Compound & Space group & System & Theory & Surface energy [J/m²] \\
\hline
K3YSb2Te6(0 0 1) slab & C2/m & - & ML-DFT (r2SCAN) & 0.3 \\
SrMoO4 & I41/a & (213) surface & ML-r2SCAN+U+rVV10 & 0.8 \\